Estimates, from a fitted model

For each compound: ML-estimated lattice thermal conductivity [W m⁻¹ K⁻¹]; ML-estimated volume modulus [GPa]; ML-estimated highest optical phonon frequency [cm⁻¹]; ML-estimated average atomic volume [Å³/atom]; ML-estimated Debye temperature [K]
VCoSn: 10.5 136 272 16.19 398
SrSn2Pt2: 1.91 96 178 22.5 176
CoCuGe [Pnma, #62]: 3.33 152 305 12.38 369
NdInPt2: 2.55 114 176 20.9 209
SiSnS3: 1.88 20.5 596 24.0 225
Pt0.98Ir0.02Sb2: 6.4 152 202 22.3 287
Eu5Al2Sb6: 1.15 41.1 249 31.8 196
LiCdAlSe3: 3.57 44.7 401 24.5 234
CsSmSiSe4 [P212121, #19]: 0.70 21.3 427 30.6 164
NdNi0.7056Dy0.0144Bi2.14: 1.37 72 176 26.0 185
Cu0.7Ag0.3InTe2: 2.10 39.8 181 30.5 182
Tb2GeI: 2.80 51 196 28.3 208
YbMg2Ge2: 3.55 57 269 21.8 297
ErPdP2: 4.73 120 372 17.29 313
ZnHfNi2Sb2: 3.10 105 232 18.18 298
NiGe2Te [Im-3, #204]: 3.35 75 252 19.54 257
Cu0.95Mn0.8Zn0.2Yb: 3.41 65 242 19.05 230
Rb2AlSb2: 0.67 18.1 320 38.1 146
Ag3As: 0.64 86 164 17.70 195
NbSb2Se6: 1.06 32.8 277 25.6 180
HfPt3B: 4.86 230 481 14.27 266
Ce6SiO11: 3.24 137 737 15.24 390
HfCoAs: 11.3 176 287 14.93 374
TbGe3Pd: 3.08 99 248 18.86 267
AgGe0.36Sb2Te0.64: 0.68 47.2 193 28.3 182
MgPPt: 3.30 132 387 16.08 272
TaCrSi: 12.7 212 473 14.02 440
Al3Ru: 4.46 130 433 15.44 485
CuCdGaSe3: 2.86 61 256 23.8 224
YbCd2As2 [P-3m1]: 2.40 59 183 23.9 224
GeIrSe: 13.1 155 316 17.69 365
Sr2EuBi2: 1.58 31.1 123 38.3 165